InIr2Cu (Pmmn, #59)
functional: ML-r2SCAN
ε″ (interband, 0.75 eV): 49.4

Si3As4 (P-43m), S on Si's site
functional: ML-DD-RSH-CAM
remark: further charges may be stable
(0/−1) defect level below the bottom of the conduction band: 0.06 eV

K2ZnSe2 (Ibam, #72), T/K = 300
functional: ML-r2SCAN+rVV10
thermal-conductivity-weighted median phonon group velocity: 1.77 km s⁻¹

Ca6La2NF (Fm-3m, #225)
functional: ML-r2SCAN
real dielectric function ε1(633 nm): -1.0

RbFeZr2O8 (P-3, #147)
functional: ML-r2SCAN+U
electron effective mass mn* (density of states): 9.9 mₑ

CdGa2Se3S (P1, #1)
functional: ML-r2SCAN
transverse elastic wave velocity vt: 2.08 km s⁻¹

Ca5Sb3F (I4/mcm, #140)
functional: ML-r2SCAN+rVV10
elastic stiffness constant C13: 25 GPa

Sc2VFeC (P4/mmm)
functional: ML-r2SCAN
CIELAB lightness: 74.3

NbTa2C3 (Immm, #71)
functional: ML-r2SCAN
volume per atom: 11.1 A^3/atom

Zn2Si (R3m, #160)
functional: ML-r2SCAN+rVV10
density of states at the Fermi energy: 0.220 per eV per atom

Sr2SnSbP (P-1, #2)
functional: ML-r2SCAN+rVV10
predicted minimum vertical band gap in the presence of SOC: 0.70 eV

Ni2RhTaO6 (P21/c, #14)
functional: ML-r2SCAN shifted to the HSE06 gap
predicted blueshift of the absorption onset from the bandgap: 0.167 eV

La7Mo7O30 (R-3, #148)
functional: ML-r2SCAN+U
largest frequency gap in the phonon band structure: 42 cm^-1

Ba2Li3Ti4ZnGa6C3 (P-31m, #162)
functional: ML-r2SCAN
ε″ (interband, 1 eV): 26.6

In0.4375Ga0.5625As0.375Sb0.625/In0.875Al0.125P on In0.75Al0.25As(001)
functional: ML-HSE06 with spin–orbit coupling
predicted bandgap of the second layer: 1.39 eV

SrTiO3 (Amm2), interstitial Sc
functional: ML-r2SCAN, against HSE06's band edges
depth of the defect's deepest level from the nearer band edge: 0.54 eV

AgNp(CO3)2 (C2/c, #15)
functional: ML-r2SCAN shifted to the HSE06 gap
direct absorption onset at α = 10 μm⁻¹: 5.23 eV

BaMoO4 (Pnma)
functional: ML-r2SCAN
birefringence δ: 0.029

Zr4Zn3 (P6/mmm)
functional: ML-r2SCAN
ε″ (interband, 0.5 eV): 76

MnFe4W3O16 (C2, #5)
functional: ML-r2SCAN+U
ΘCW: -299 K

Ba9Sn25Bi9P (P-6m2, #187)
functional: ML-r2SCAN+rVV10
R at λ = 550 nm: 58.5 %

Ba2Y6MgSi3Se7 (Pc)
functional: ML-r2SCAN+rVV10
total solar absorptance of an opaque surface: 67.0 %

Sr2CuHfP2 (P-6m2, #187)
functional: ML-r2SCAN+rVV10
Poisson ratio (ν): 0.247

Zr-ended Zr2SnC(0001) covered by Pd(001)
functional: ML-r2SCAN+rVV10
remark: this method failed a lab check
work of adhesion Wad (at most 2γ_metal): 4.21 J/m^2